Estimates for ideal, clean interfaces

Q: What does ML-estimated r2SCAN+rVV10 give for a cubic Ca(110)/cubic Co2MnSi(110) stack?
A: The W_sep is 2.3 J m⁻².

Q: What does ML-estimated r2SCAN+rVV10 give for a marcasite-type CuSe2(010)/cubic InP(110) stack (remark: this method failed a lab check: work of separation)?
A: The W_sep is 0.5 J m⁻².

Task: estimate the ML-estimated r2SCAN+rVV10 result for a tetragonal Mn2Au(001)/C49 ZrSi2(001) stack.
Answer: W_sep 2.9 J m⁻²

Q: What does ML-estimated r2SCAN+rVV10 give for an orthorhombic LiC(011)/tetragonal ZrO2(001) stack?
A: The W_sep is 0.8 J m⁻².

Q: What does ML-estimated r2SCAN+rVV10 give for a rhombohedral KLuS2(10-14)/tetragonal InGaAs2(112) [zincblende (110)] stack?
A: The W_sep is 0.6 J m⁻².

Task: estimate the ML-estimated r2SCAN+rVV10 result for R-3m KLaS2(10-14) on I-42d CuInTe2(110).
Answer: W_sep 0.4 J m⁻²

Q: What does ML-estimated r2SCAN+rVV10 give for a hexagonal ZnO(10-10)/ilmenite-type CaSnO3(01-12) stack?
A: The W_sep is 1.3 J m⁻².

Q: What does ML-estimated r2SCAN+rVV10 give for the CoSi(110) (FeSi structure)/Ce(111) interface (remark: this method has passed no lab check, and failed one on pairs that react)?
A: The W_sep is 3.2 J m⁻².

Task: estimate the ML-estimated r2SCAN+rVV10 result for a cubic InAs(100)/cubic LaN(100) stack.
Answer: W_sep 1 J m⁻²

Q: What does ML-estimated r2SCAN+rVV10 give for I4/mcm Nb5Si3(100) on Pm-3m FeNi3(100)?
A: The W_sep is 4.9 J m⁻².

Q: What does ML-estimated r2SCAN+rVV10 give for I41/amd Mo2N(001) on Fm-3m KI(110) (remark: this method failed a lab check: work of separation)?
A: The W_sep is 0.5 J m⁻².

Task: estimate the ML-estimated r2SCAN+rVV10 result for a cubic ZrRh3(100)/cubic CdF2(110) stack (remark: this method failed a lab check: work of separation).
Answer: W_sep 2.1 J m⁻²